Estimates, from a fitted model

# ML-estimated lattice thermal conductivity [W/m·K]; ML-estimated thermal conductivity [W/(m K)]; ML-estimated Debye temperature Θ_D [K]; ML-estimated melting point [kelvin]; ML-estimated coefficient of thermal expansion [10⁻⁶/K]
Zn6Eu11P12 1.50 1.76 286 1602 13.6
ZrSbCo0.95Ir0.05 11.8 14.3 386 1951 8.3
BiLi3Cl 1.24 7.3 217 898 32.2
CdBe2S3 8.4 4.70 401 1577 7.6
OsP2Eu 5.0 4.34 266 1758 10.0
Ag2BaTe2 0.498 0.465 148 1296 17.9
Au2Bi2Lu 1.41 14.1 142 1099 13.7
MgAl4As2 3.53 3.62 358 1149 12.7